According to ML-r2SCAN with HSE06's shift, melt-quenched amorphous ZrPOxNy (Zr:P = 72:28, O:N = 18:82) (remark: a learned potential made the glass; this method failed a lab check) has an estimated Tauc optical gap of 2.92 eV.
At the ML-r2SCAN with HSE06's shift level, amorphous Pd62Si38 oxide (remark: a learned potential made the glass; this method failed a lab check) shows an estimated Tauc optical gap of 3.50 eV.
At the ML-r2SCAN with HSE06's shift level, melt-quenched amorphous HfSiLaOxNy (Hf:Si:La = 78:17:5, O:N = 66:34) (remark: a learned potential made the glass; this method failed a lab check) shows an estimated Tauc optical gap of 3.78 eV.
At the ML-r2SCAN with HSE06's shift level, melt-quenched amorphous Sb₀.₀₉P₀.₅Te₀.₄₁ (remark: a learned potential made the glass; this method failed a lab check) shows an estimated Tauc optical gap of 0.56 eV.
According to ML-r2SCAN with HSE06's shift, amorphous Ta81Zn19 oxide (remark: a learned potential made the glass; this method failed a lab check) has an estimated Tauc optical gap of 4.69 eV.
According to ML-r2SCAN with HSE06's shift, melt-quenched amorphous Ge₀.₃₁Te₀.₁Se₀.₅₉ (remark: a learned potential made the glass; this method failed a lab check) has an estimated Tauc optical gap of 1.36 eV.
According to ML-r2SCAN with HSE06's shift, melt-quenched amorphous In₀.₂₇Te₀.₅₃Se₀.₂ (remark: a learned potential made the glass; this method failed a lab check) has an estimated Tauc optical gap of 0.85 eV.
At the ML-r2SCAN with HSE06's shift level, amorphous Zr87K13 oxide (remark: a learned potential made the glass; this method failed a lab check) shows an estimated Tauc optical gap of 5.14 eV.